a-In0.8Ga0.2O1.5/silicon gate stack by ML-r²SCAN with hybrid band edges (remark: a learned potential made the glass; this method failed a lab check) => conduction-band edge of In0.8Ga0.2O1.5 above that of Si -1.44 eV
a-Ta2O5/gallium antimonide gate stack by ML-r²SCAN with hybrid band edges (remark: a learned potential made the glass; this method failed a lab check) => conduction-band edge of Ta2O5 above that of GaSb 1.28 eV
a-Ho2Ti2O7/1L tungsten diselenide gate stack by ML-r²SCAN with hybrid band edges (remark: a learned potential made the glass; this method failed a lab check; 4f levels left out) => conduction-band edge of Ho2Ti2O7 above that of WSe2 1.24 eV
a-Pr0.7Ga0.3O1.5/4H-SiC gate stack by ML-r²SCAN with hybrid band edges (remark: a learned potential made the glass; this method failed a lab check; 4f levels left out) => conduction-band edge of Pr0.7Ga0.3O1.5 above that of 4H-SiC -0.02 eV
amorphous In0.6Ti0.4O1.7 on GaN by ML-r²SCAN with hybrid band edges (remark: a learned potential made the glass; this method failed a lab check) => conduction-band edge of In0.6Ti0.4O1.7 above that of GaN -0.28 eV
a-Be0.6Sn0.4O1.4/gallium nitride gate stack by ML-r²SCAN with hybrid band edges (remark: a learned potential made the glass; this method failed a lab check) => conduction-band edge of Be0.6Sn0.4O1.4 above that of GaN 0.05 eV
a-Si0.9Sc0.1O1.95/InAlAs2 gate stack by ML-r²SCAN with hybrid band edges (remark: a learned potential made the glass; this method failed a lab check) => conduction-band edge of Si0.9Sc0.1O1.95 above that of InAlAs2 3.42 eV
a-La0.5Ti0.5O1.07N0.46/4H-SiC gate stack by ML-r²SCAN with hybrid band edges (remark: a learned potential made the glass; this method failed a lab check) => conduction-band edge of La0.5Ti0.5O1.07N0.46 above that of 4H-SiC -0.30 eV
amorphous Si0.6Zn0.4O1.6 on Si by ML-r²SCAN with hybrid band edges (remark: a learned potential made the glass; this method failed a lab check) => conduction-band edge of Si0.6Zn0.4O1.6 above that of Si 1.30 eV
a-Zr0.6Al0.4O1.8/4H-SiC gate stack by ML-r²SCAN with hybrid band edges (remark: a learned potential made the glass; this method failed a lab check) => conduction-band edge of Zr0.6Al0.4O1.8 above that of 4H-SiC 0.69 eV
a-Y0.7Hf0.3O1.65/gallium nitride gate stack by ML-r²SCAN with hybrid band edges (remark: a learned potential made the glass; this method failed a lab check) => conduction-band edge of Y0.7Hf0.3O1.65 above that of GaN 1.56 eV
a-Ti0.5Zr0.5O1.71N0.19/gallium nitride gate stack by ML-r²SCAN with hybrid band edges (remark: a learned potential made the glass; this method failed a lab check) => conduction-band edge of Ti0.5Zr0.5O1.71N0.19 above that of GaN 0.62 eV